## crystalline MoZrC2/amorphous Al2O3 interface, interfacial oxygen 4.5 nm⁻²
ML-r²SCAN results
remark: a learned potential made the glass
work per unit area to separate the interface without relaxation: 2.5 J/m²

## crystalline Ti3Cu/amorphous ZrO2 interface
ML-r²SCAN results
remark: a learned potential made the glass
work per unit area to separate the interface without relaxation: 4.6 J/m²

## Fe3Re/amorphous Al2O3 interface
ML-r²SCAN results
remark: a learned potential made the glass
work per unit area to separate the interface without relaxation: 2.0 J/m²

## crystalline Pt3Au/amorphous HfSiO4 interface, interfacial oxygen 2 nm⁻²
ML-r²SCAN results
remark: a learned potential made the glass
work per unit area to separate the interface without relaxation: 1.0 J/m²

## Pb3Sn/amorphous Al2O3 interface
ML-r²SCAN results
remark: a learned potential made the glass
work per unit area to separate the interface without relaxation: 0.3 J/m²

## Ir3Y/amorphous HfSiO4 interface, interfacial oxygen 2 nm⁻²
ML-r²SCAN results
remark: a learned potential made the glass
work per unit area to separate the interface without relaxation: 2.1 J/m²

## Pt3Os on amorphous HfO2
ML-r²SCAN results
remark: a learned potential made the glass
work per unit area to separate the interface without relaxation: 1.6 J/m²

## crystalline Os3Ru/amorphous HfO2 interface, interfacial oxygen 4.5 nm⁻²
ML-r²SCAN results
remark: a learned potential made the glass
work per unit area to separate the interface without relaxation: 1.8 J/m²

## largely disordered LaSr/amorphous HfO2 interface
ML-r²SCAN results
remark: a learned potential made the glass
work per unit area to separate the interface without relaxation: 3.2 J/m²

## Ba3W on amorphous SiO2
ML-r²SCAN results
remark: a learned potential made the glass
work per unit area to separate the interface without relaxation: 2.9 J/m²

## NiCd3 on amorphous HfSiO4
ML-r²SCAN results
remark: a learned potential made the glass
work per unit area to separate the interface without relaxation: 0.3 J/m²

## Mn3Co/amorphous HfO2 interface
ML-r²SCAN results
remark: a learned potential made the glass
work per unit area to separate the interface without relaxation: 2.7 J/m²

## crystalline Co on amorphous HfO2
ML-r²SCAN results
remark: a learned potential made the glass
work per unit area to separate the interface without relaxation: 1.7 J/m²

## NbTa/amorphous ZrO2 interface
ML-r²SCAN results
remark: a learned potential made the glass
work per unit area to separate the interface without relaxation: 3.5 J/m²

## crystalline AlV/amorphous ZrO2 interface, interfacial oxygen 4.5 nm⁻²
ML-r²SCAN results
remark: a learned potential made the glass
work per unit area to separate the interface without relaxation: 2.8 J/m²

## Ti3Ba on amorphous ZrO2
ML-r²SCAN results
remark: a learned potential made the glass
work per unit area to separate the interface without relaxation: 2.9 J/m²

## CuIr on amorphous HfSiO4
ML-r²SCAN results
remark: a learned potential made the glass
work per unit area to separate the interface without relaxation: 0.9 J/m²

## Sc3Co/amorphous ZrO2 interface
ML-r²SCAN results
remark: a learned potential made the glass
work per unit area to separate the interface without relaxation: 4.4 J/m²

## Pt3La on amorphous ZrO2 with 2 O/nm² between them
ML-r²SCAN results
remark: a learned potential made the glass
work per unit area to separate the interface without relaxation: 3.1 J/m²

## Sr3Au on amorphous HfO2
ML-r²SCAN results
remark: a learned potential made the glass
work per unit area to separate the interface without relaxation: 2.3 J/m²

## Ir3Be/amorphous HfSiO4 interface
ML-r²SCAN results
remark: a learned potential made the glass
work per unit area to separate the interface without relaxation: 1.5 J/m²

## crystalline Zr3MoC4/amorphous Al2O3 interface
ML-r²SCAN results
remark: a learned potential made the glass
work per unit area to separate the interface without relaxation: 1.4 J/m²

## BiCu/amorphous Al2O3 interface
ML-r²SCAN results
remark: a learned potential made the glass
work per unit area to separate the interface without relaxation: 0.2 J/m²

## largely disordered SnHf on amorphous ZrO2 with 7 O/nm² between them
ML-r²SCAN results
remark: a learned potential made the glass
work per unit area to separate the interface without relaxation: 3.7 J/m²